Surrogate-model predictions for real and hypothetical materials (not first-principles results):

Within ML-HSE06 with spin–orbit coupling, the Al₀.₈₇₅Ga₀.₁₂₅As₀.₆₂₅Sb₀.₃₇₅/GaSb heterojunction on GaSb(001) (remark: this method failed a lab check) is found to have a hole barrier from the first layer into the second of -0.54 eV. Within ML-HSE06 with spin–orbit coupling, the Hg₀.₂₅Zn₀.₇₅Se₀.₆₂₅Te₀.₃₇₅/Ge₀.₉₆₈₇₅Sn₀.₀₃₁₂₅ heterojunction on Si₀.₇₅Ge₀.₂₅(001) (remark: this method failed a lab check) is found to have a hole barrier from the first layer into the second of -0.64 eV. Within ML-HSE06 with spin–orbit coupling, Si0.59375Ge0.40625/Si0.15625Ge0.84375 on GaAs(001) (remark: this method failed a lab check) is found to have a hole barrier from the first layer into the second of -0.26 eV. Within ML-HSE06 with spin–orbit coupling, GaAs/In0.75Ga0.25P on InP(001) (remark: this method failed a lab check) is found to have a hole barrier from the first layer into the second of 0.51 eV. Within ML-HSE06 with spin–orbit coupling, In0.375Ga0.625N/In0.0625Al0.9375N on In0.25Ga0.75N(0001) (remark: this method failed a lab check) is found to have a hole barrier from the first layer into the second of 0.65 eV. Within ML-HSE06 with spin–orbit coupling, the InP₀.₈₁₂₅Sb₀.₁₈₇₅/Al₀.₁₈₇₅Ga₀.₈₁₂₅As₀.₅P₀.₅ heterojunction on GaAs(001) (remark: this method failed a lab check) is found to have a hole barrier from the first layer into the second of 0.54 eV. Within ML-HSE06 with spin–orbit coupling, the AlAs/Al₀.₂₅Ga₀.₇₅As₀.₆₂₅Sb₀.₃₇₅ heterojunction on GaP(001) (remark: this method failed a lab check) is found to have a hole barrier from the first layer into the second of -1.09 eV. Within ML-HSE06 with spin–orbit coupling, the AlAs₀.₃₁₂₅Sb₀.₆₈₇₅/In₀.₆₂₅Al₀.₁₂₅Ga₀.₂₅As heterojunction on InAs₀.₆₈₇₅P₀.₃₁₂₅(001) (remark: this method failed a lab check) is found to have a hole barrier from the first layer into the second of 0.08 eV.